Hg5Ga10Te12Se8 [P21, #4] was studied in ML-DFT-r2SCAN, where its Debye temperature θD from the average phonon frequency equals 238 K.
ZnTaLuCaO6 [P21/c, #14] was studied in ML-r²SCAN+U, where its Debye temperature θD from the average phonon frequency equals 625 K.
Within ML-DFT-r2SCAN, Fe16Nb6Si7 [Fm-3m, #225] is found to have a Debye temperature θD from the average phonon frequency of 456 K.
La2AlGeO6 [P1] was studied in ML-r²SCAN+U, where its Debye temperature θD from the average phonon frequency equals 650 K.
Ta2FeBa3O9 [P-3m1, #164] was studied in ML-r²SCAN+U, where its Debye temperature θD from the average phonon frequency equals 564 K.
Within ML-r²SCAN+U, In4BaO7 [C2/c, #15] is found to have a Debye temperature θD from the average phonon frequency of 576 K.
Within ML-r²SCAN+U, Mn4Cr2B6O17 [P-6m2] is found to have a Debye temperature θD from the average phonon frequency of 1050 K.
Within ML-DFT-r2SCAN, Ta2Nb3O15 [P21212] is found to have a Debye temperature θD from the average phonon frequency of 710 K.